These calculated values have been blurred a little, so none is exact.

Our approximate PBE0 estimate of the (−1/−2) level relative to the valence band maximum for the N-Li pair (NO–LiZn) in InGaZnO4 (IGZO) (P2/m, an ordered alloy) is about 3.20 eV.
According to approximate r²SCAN, the single-vacancy formation energy for W migration by the vacancy mechanism in Ru (P63/mmc, hcp, on Ru's site, paired with a vacancy of Ru) equals about 2.8 eV.
In the case of the Si–vacancy pair moving on the Zn sublattice in zinc-blende ZnSe (F-43m, neutral charge state), the maximum saddle-point energy of jumps in which the solute moves from approximate r²SCAN is 2.0 eV.
[approximate r2SCAN with HSE06 band edges] The ΦBn for the Ge(110)/RhSb interface (remark: this method failed its lab check) is about 0.8 eV.
At the approximate HSE level, the ΔE (substituting for Si in Si atomic layer 3, relative to the main interface site) for a substitutional Te impurity (Ge or Si site) at the Si0.5Ge0.5-on-Si(001) interface (1.69×10¹⁴ per cm²) (remark: the alloy is an ordered stand-in) is about -0.02 eV.
For the 3D migration barrier for Fe_i migration in cuprite cuprous oxide (Pn-3m, 1+ charge state, unpaired electrons: 3) (remark: The search reached its limit of time before it had tried every likely hop, so a lower path is likelier than usual; The lowest form's or the saddle's largest moves, in the smaller cell and then in HSE06, add up to over 0.8 Å, so HSE06's value is less sure), the approximate r²SCAN value is 0.64 eV.
The approximate HSE data give the segregation energy from bulk In0.5Ga0.5As for O in place of As or P at the interface of In0.5Ga0.5As on InP(001) (1.43×10¹⁴ per cm²) as about -0.19 eV.
In the case of the H-P pair (H_i–P_Se) in 2H-tungsten diselenide, the complex binding energy (Fermi level at the conduction band minimum, > 0 is attractive) from approximate HSE is 1.41 eV.
Property: impurity energy difference (AlN bulk minus GaN bulk); system: Bi in place of N at the interface of AlN on GaN(0001) (2.85×10¹⁴ per cm²); approximate r²SCAN value: about 2.06 eV.
The complex binding energy (Y_Hf^{-1} + F_i^{0} -> (Y_Hf-F_i)^{-1}, > 0 is attractive) that approximate HSE assigns to Y on Hf's site next to interstitial F in monoclinic HfO2 (P21/c) (remark: the host may rearrange around Y_Hf–F_i(-1); Y_Hf–F_i can rearrange into a lower defect; the host may rearrange around F_i(0); F_i can rearrange into a lower defect) is 0.2 eV.
